Estimated by a model fitted to DFT

Compound; Method; Remark; Result
R-3m B13C2(01-12) on Pna21 CdP2(100); ML-predicted r²SCAN+rVV10; this method failed a lab check: work of separation; ideal work of separation (W_sep) 2.4 J m⁻²
tetragonal Ti2N(111)/hexagonal WSe2(0001); ML-predicted r²SCAN+rVV10; this method failed a lab check: work of separation; ideal work of separation (W_sep) 1.2 J m⁻²
cubic Fe(111)/tetragonal V3B2(100); ML-predicted r²SCAN+rVV10; -; ideal work of separation (W_sep) 5.1 J m⁻²
hexagonal ZrB2(10-11)/tetragonal Ba2PbO4(112); ML-predicted r²SCAN+rVV10; this method failed a lab check: work of separation; ideal work of separation (W_sep) 2.9 J m⁻²
I4mm Pb2ZrTiO6(100) [perovskite (110)] on Fm-3m NaCl(100); ML-predicted r²SCAN+rVV10; -; ideal work of separation (W_sep) 0.6 J m⁻²
P213 OsSi(100) on F-43m InSb(100); ML-predicted r²SCAN+rVV10; -; ideal work of separation (W_sep) 2.5 J m⁻²
trigonal TiSe2(0001)/trigonal Sb2Te(0001); ML-predicted r²SCAN+rVV10; -; ideal work of separation (W_sep) 0.3 J m⁻²
orthorhombic Sb2S3(100)/cubic LiBr(100); ML-predicted r²SCAN+rVV10; -; ideal work of separation (W_sep) 0.2 J m⁻²
Fm-3m ScB12(110) on R-3 SbI3(01-12); ML-predicted r²SCAN+rVV10; this method failed a lab check: work of separation; ideal work of separation (W_sep) 1.3 J m⁻²
hexagonal NbN(10-11)/orthorhombic PtSi(101); ML-predicted r²SCAN+rVV10; -; ideal work of separation (W_sep) 3.3 J m⁻²
rhombohedral Ti5Al2C3(0001)/orthorhombic ZrGeTe4(010); ML-predicted r²SCAN+rVV10; this method failed a lab check: work of separation; ideal work of separation (W_sep) 2.6 J m⁻²
Cmcm ZrSi(001) on R-3m Ba3P2O8(0001); ML-predicted r²SCAN+rVV10; this method failed a lab check: work of separation; ideal work of separation (W_sep) 0.9 J m⁻²
Cmcm HfGe2(010) on Pnma TcP3(100); ML-predicted r²SCAN+rVV10; this method failed a lab check: work of separation; ideal work of separation (W_sep) 2.4 J m⁻²
Au(111) on Ca-ended CaZrO3(010) (orthorhombic perovskite structure); ML-predicted r²SCAN+rVV10; this method failed a lab check: a work of adhesion's change between two substrates; separation work 1 J m⁻²
orthorhombic Ba2ZnAs2(010)/orthorhombic Ag2GeS3(110); ML-predicted r²SCAN+rVV10; -; ideal work of separation (W_sep) 1.2 J m⁻²
tetragonal TiH2(101)/AlB2-type YbSi2(11-20); ML-predicted r²SCAN+rVV10; -; ideal work of separation (W_sep) 1.5 J m⁻²
tetragonal Nb3B2(100)/rutile-type IrO2(110); ML-predicted r²SCAN+rVV10; -; ideal work of separation (W_sep) 5.2 J m⁻²
hexagonal AuSn(0001)/hexagonal Pt2Si3(0001); ML-predicted r²SCAN+rVV10; -; ideal work of separation (W_sep) 1.6 J m⁻²
rhombohedral BaTiO3(11-20)/cubic SrF2(110); ML-predicted r²SCAN+rVV10; -; ideal work of separation (W_sep) 0.9 J m⁻²
Im-3m Ta(110) on C2/m Ni3Sn4(20-1); ML-predicted r²SCAN+rVV10; -; ideal work of separation (W_sep) 3.3 J m⁻²
cubic RhSi(100)/anti-K2NiF4-type Ca4P2O(001); ML-predicted r²SCAN+rVV10; this method failed a lab check: work of separation; ideal work of separation (W_sep) 2.1 J m⁻²
cubic NdB6(111)/trigonal Ti2O(10-10); ML-predicted r²SCAN+rVV10; -; ideal work of separation (W_sep) 4 J m⁻²
3C-Ag(100)/anti-ThCr2Si2-type La2BiO2(101); ML-predicted r²SCAN+rVV10; -; ideal work of separation (W_sep) 1.2 J m⁻²
cubic YH2(111)/A15 Nb3Te(111); ML-predicted r²SCAN+rVV10; -; ideal work of separation (W_sep) 2.1 J m⁻²
monoclinic Ta6S(001)/tetragonal Pt2Si(101); ML-predicted r²SCAN+rVV10; -; ideal work of separation (W_sep) 4.2 J m⁻²
cubic CoSi(111)/MgCu2-type HfMo2(111); ML-predicted r²SCAN+rVV10; -; ideal work of separation (W_sep) 4.7 J m⁻²
F-43m InSb(100) on Pbcn AlTaO4(010); ML-predicted r²SCAN+rVV10; -; ideal work of separation (W_sep) 0.7 J m⁻²
P63/mmc Ti(10-11) on P6322 Ni3N(0001); ML-predicted r²SCAN+rVV10; -; ideal work of separation (W_sep) 6.8 J m⁻²
Cmcm TiSi2(021) on I41md NbAs(103); ML-predicted r²SCAN+rVV10; -; ideal work of separation (W_sep) 2.9 J m⁻²
tetragonal Sn(110)/hexagonal Cd(10-11); ML-predicted r²SCAN+rVV10; -; ideal work of separation (W_sep) 1.2 J m⁻²
Pb(001)/TaN-terminated ε-Fe2N-structured Ta2N(10−11) interface; ML-predicted r²SCAN+rVV10; this method has passed no lab check, and failed one on pairs that react; separation work 1.5 J m⁻²
Fm-3m TiN(100) on I4/mcm Mo2B(101); ML-predicted r²SCAN+rVV10; -; ideal work of separation (W_sep) 2.6 J m⁻²